Estimates for ideal, clean interfaces

I4/mmm Gd2BiO2(001) on I4/mmm SrO2(001) / estimated r²SCAN+rVV10 (remark: this method failed a lab check: work of separation) / work per unit area to separate the interface into two free surfaces 4.45 J/m^2